None of the values below was calculated or measured; each is a machine-learned estimate of what the named method would yield. Some random noise has been added.

ML-predicted DFT (r2SCAN) predicts the segregation energy per atom (most stable interface position minus a position inside the semiconductor) for the As-on-Ge substitution at the boundary between Ge(110) and a film of TiSi<sub>2</sub> (C54) (remark: an idealized interface) to be -1.23 eV.
When interstitial Ni sitting between the a-ScTaO<sub>4</sub> film and the SiGe(001) surface (remark: an idealized interface; a learned potential made the glass) is treated with ML-predicted DFT (r2SCAN), the segregation energy (energy change on moving the dopant from inside the semiconductor to its most stable interface site) is 0.01 eV.
If you need the bulk-to-interface transfer energy (dopant energy at the best interface site minus that in the semiconductor) for Ti<sub>5</sub>Ge<sub>3</sub> on Ge(001) with an interstitial Co atom at the interface (remark: an idealized interface), ML-predicted DFT (r2SCAN) gives -2.84 eV.
ML-predicted DFT (r2SCAN) | one Sb atom in place of a host Si atom at the interface of LaGa<sub>2</sub> on Si(110) (remark: an idealized interface) | bulk-to-interface transfer energy (dopant energy at the best interface site minus that in the semiconductor) | -1.5 eV
Within ML-predicted DFT (r2SCAN), the energy of segregation (dopant at the optimal interface site minus dopant in the semiconductor) for PdGa (relaxed from COD 8103055) on Si(001) with P occupying one Si site at the interface (remark: an idealized interface) comes to -0.5 eV.
Question: For Cr at an interstitial site at the boundary between Si(110) and a film of Ca (remark: an idealized interface), what is the bulk-to-interface transfer energy (dopant energy at the best interface site minus that in the semiconductor) in ML-predicted DFT (r2SCAN)? Answer: -1.5 eV.
Within ML-predicted DFT (r2SCAN), the bulk-to-interface transfer energy (dopant energy at the best interface site minus that in the semiconductor) for one Ti atom in an interstitial position at the plane of contact between HfRh<sub>3</sub> (relaxed from COD 1537856) and Si(111) (remark: an idealized interface) comes to -2.6 eV.
System: a single Cl interstitial in the interfacial region of Co/Ge(110) (remark: an idealized interface); functional: ML-predicted DFT (r2SCAN); interface segregation energy: about -2.26 eV.
The segregation energy that ML-predicted DFT (r2SCAN) assigns to the Yb<sub>3</sub>Ge<sub>5</sub>/Si(111) heterointerface hosting the S-on-Si substitution (remark: an idealized interface) is about -1.8 eV.
The ML-predicted DFT (r2SCAN) number for the segregation energy per atom (most stable interface position minus a position inside the semiconductor) of the Au interstitial at the interface of Si(111) with an overlayer of Pt<sub>2</sub>Ge (remark: an idealized interface) is -2.2 eV.
Here the best-site segregation energy for an interface between a-Sc<sub>0.8</sub>Y<sub>0.2</sub>O<sub>1.5</sub> and Si(001) containing interstitial Ag (remark: an idealized interface; a learned potential made the glass) is given by ML-predicted DFT (r2SCAN) as about -1.09 eV.
What does ML-predicted DFT (r2SCAN) give for the segregation energy (negative when the best interface site is more stable than a site inside the semiconductor) of one Zn atom in place of a host Si atom at the interface between YIn<sub>3</sub> (relaxed from COD 1539399) and Si(001) (remark: an idealized interface)? about -1.6 eV.
Modelling one Mg atom in place of a host Si atom where Pt meets SiGe(110) (remark: an idealized interface) with ML-predicted DFT (r2SCAN), one finds that the interfacial segregation energy is -2.4 eV.
For the segregation energy for a single S interstitial in the interfacial region of a-Lu<sub>0.8</sub>Nb<sub>0.2</sub>O<sub>1.7</sub>/Ge(001) (remark: an idealized interface; a learned potential made the glass), the ML-predicted DFT (r2SCAN) value is -2.4 eV.
